SrCaZr2O6 (Pmc21) by ML-r2SCAN shifted to the HSE06 gap => estimated absorption threshold measured from the band-gap energy 0.19 eV
AgTa₂F₁₂ (P1̄) by ML-r2SCAN shifted to the HSE06 gap => estimated absorption threshold measured from the band-gap energy 0.08 eV